Output of a DFT surrogate for real and hypothetical materials (not calculations)

ML-r2SCAN predicts that a (110)-oriented tetragonal Bi2Rh2Sr surface (space group #129) has an E_vac − EF of 3.71 eV.
ML-r2SCAN gives a (011)-oriented monoclinic PdNiNb surface (space group #6) a surface energy of 2.29 J/m2.
ML-r²SCAN with HSE06 band edges predicts that Ni2In on 6H-SiC(000-1) (remark: this method failed a lab check) has an electron injection barrier of 1.16 eV.
ML-r²SCAN+rVV10 gives orthorhombic Sn3Sc2Sb (space group #38) an estimated VBM–CBM gap of 0.00 eV.
ML-r2SCAN predicts that the a-SiO2/a-HfO2 heterostructure with a ternary oxide interlayer of 75 cation% Dy and 25 cation% Pm (remark: a learned potential made the glass; this method failed a lab check; the HfO2 is largely crystalline) has a Vt shift of -0.430 V.
ML-PBE0 predicts that hexagonal SrClF3 (space group #187) has an electronic part of the relative permittivity (εel) of 2.45.
ML-r2SCAN predicts that orthorhombic Ag3InF6 (space group #38) has a hole effective mass of 7.7 m0.
ML-r2SCAN predicts that tetragonal ordered Sr0.5Ca0.5S (space group #129) has a bulk modulus of 56 GPa.